Estimates only: a machine-learned model predicted what each named method would give, and no value below is a calculation or measurement. Some random noise has been added.

The entry for a pair of adjacent defects in zinc-blende AlAs comprising one O atom in place of a host As atom and Sb substituting for Al records the ML-HSE06 complex binding energy (sum of the two neutral formation energies minus that of the neutral pair) as 1.9 eV.
The ML-HSE06 data give the defect-pair binding energy (all species neutral, positive for attraction) for a single Sc interstitial next to Sn substituting for B in zinc-blende BAs as 0.14 eV.
Going by ML-HSE06, the pair stabilization energy (energy saved by combining two neutral defects into a neutral complex) for the nearest-neighbour pair of the Ga vacancy and the Be_Ga substitutional defect in crystalline InGaZnO4, with Ga and Zn ordered in rows should be about -0.2 eV.
Note that the ML-HSE06 pairwise binding energy for the nearest-neighbour configuration of a single Mn atom replacing Al and a single Mo interstitial in AlN (P63mc) (remark: all defects neutral) is 2.7 eV.
Applied to the Ag interstitial and one Se atom in place of a host O atom side by side in LaAlO3, ML-HSE06 gives the neutral-pair binding energy as 0.2 eV.
With ML-HSE06, the defect-pair binding energy (all species neutral, positive for attraction) for the 1NN complex of a single H atom replacing C with an extra Co atom between lattice sites in SiC (P63mc) is 5.17 eV.
The ML-HSE06 functional places the association energy (energy released on pairing, with all species neutral) for a single Cr interstitial and one B atom in place of a host Ge atom in adjacent positions in the quartz-type GeO2 lattice at 5.9 eV.
Question: For a defect pair in InP (F-43m) with one Mn atom in place of a host In atom next to substitutional As on the P site (remark: all defects neutral), what is the pair binding energy in ML-HSE06? Answer: 0.3 eV.
We consider a defect pair in LaAlO3 with substitutional Si on the O site next to substitutional P on the La site, for which the ML-HSE06 binding energy (neutral pair relative to its separate neutral parts, positive if bound) is 5.9 eV.
With ML-HSE06, the binding energy (energy released when two neutral defects form a neutral pair) for interstitial Au directly beside the P monovacancy in zinc-blende GaP is 4.6 eV.
Method: ML-HSE06; property: pair binding energy (neutral charge states, negative if unbound); structure: monoclinic HfO2 with substitutional Li on the Hf site sitting right next to Sn occupying one Hf site; value: about 0.66 eV.
